Estimates for ideal, clean interfaces

According to ML-r2SCAN+rVV10, an I41md NbAs (001)/Im-3m Ta (110) stack has an ideal work of separation of 5 J m⁻².
According to ML-r2SCAN+rVV10, R-3m Ti8C5(01-12) on P-6m2 WC(10-10) has an ideal work of separation of 4.2 J m⁻².
At the ML-r2SCAN+rVV10 level, a P-6m2 WC (10-10)/F-43m BP (100) stack (remark: this method failed a lab check: work of separation) shows an ideal work of separation of 3.6 J m⁻².
At the ML-r2SCAN+rVV10 level, Im-3m W(110) on P6422 TaSi2(10-11) shows an ideal work of separation of 4.6 J m⁻².
According to ML-r2SCAN+rVV10, a C2/c PrNbO4 (22-1)/Fm-3m CaF2 (111) stack has an ideal work of separation of 1.3 J m⁻².
At the ML-r2SCAN+rVV10 level, a Cmcm Pd3S (001)/R-3 YI3 (0001) stack (remark: this method failed a lab check: work of separation) shows an ideal work of separation of 0.6 J m⁻².
At the ML-r2SCAN+rVV10 level, an I41/amd Sn (100)/Fm-3m LaH2 (110) stack shows an ideal work of separation of 1.3 J m⁻².
At the ML-r2SCAN+rVV10 level, Cd (0001) on Sr-terminated SrVO3 (001) (remark: this method has passed no lab check, and failed one on pairs that react) shows an ideal work of separation of 0.7 J m⁻².
According to ML-r2SCAN+rVV10, a R-3m CdCl2 (0001)/P-1 CaGe2O5 (010) stack has an ideal work of separation of 0.3 J m⁻².
At the ML-r2SCAN+rVV10 level, a P4/mmm BaNb4O6 (001)/P4/mmm TiAl (001) stack shows an ideal work of separation of 2.9 J m⁻².
At the ML-r2SCAN+rVV10 level, a Cmcm TiSi2 (010)/I4/mmm Sr2TiO4 (001) stack (remark: this method failed a lab check: work of separation) shows an ideal work of separation of 1.3 J m⁻².
According to ML-r2SCAN+rVV10, a R-3m PtCoO2 (0001)/Pna21 CdP2 (110) stack (remark: this method failed a lab check: work of separation) has an ideal work of separation of 3.6 J m⁻².
According to ML-r2SCAN+rVV10, a Pnma TiSi (110)/R-3m RbLuO2 (10-14) stack (remark: this method failed a lab check: work of separation) has an ideal work of separation of 1.2 J m⁻².
According to ML-r2SCAN+rVV10, a Pmmm KAuO2 (011)/R-3m Sr2NBr (0001) stack has an ideal work of separation of 0.5 J m⁻².
At the ML-r2SCAN+rVV10 level, a P-3m1 MgI2 (01-11)/Pbca ZnSb (010) stack shows an ideal work of separation of 0.3 J m⁻².
According to ML-r2SCAN+rVV10, P6/mmm YGa2(0001) on P213 PtAl(111) has an ideal work of separation of 4.1 J m⁻².